| Formula | Space group | Method | Result |
|---|---|---|---|
| tetragonal Mg4AgGa5 | P4/mmm | ML-r2SCAN meta-GGA | lowest bare plasma energy over all polarisations 7.34 eV |
| cubic Be3N2 | - | ML-r2SCAN meta-GGA | vibrational contribution to the free energy at 298 K 113 meV atom⁻¹ |
| trigonal NaBe2AlO4 | P-3m1 | ML-HSE06 hybrid DFT | magnetic moment per atom 0.000 Bohr magnetons per atom |
| tetragonal AgSn2GeS4 | I-42m | ML-r2SCAN+rVV10 | P-wave velocity V_P 3.53 km s⁻¹ |
| triclinic ZnPdP2O7 | P-1 | ML-r2SCAN+U | centroid of the phonon DOS 487 1/cm |
| tetragonal Sc2CoRu | P4/mmm | ML-r2SCAN meta-GGA | E_coh 5.20 eV atom⁻¹ |
| tetragonal Rh6InAl4Sn | P4/mmm | ML-r2SCAN meta-GGA | C_abs/V of a small sphere in water (700–1350 nm) 6.89 μm²/μm³ |
| triclinic MnIn2Ga2CuO9 | P-1 | ML-r2SCAN meta-GGA | magnon energy bandwidth 22.9 meV |